At the ML-r2SCAN+rVV10 shifted to the HSE06 gap level, monoclinic Ca₃Tl₂I₈ (space group C2/m) shows an efficiency of an ideal solar cell 0.5 μm thick by direct absorption of 0.0 %.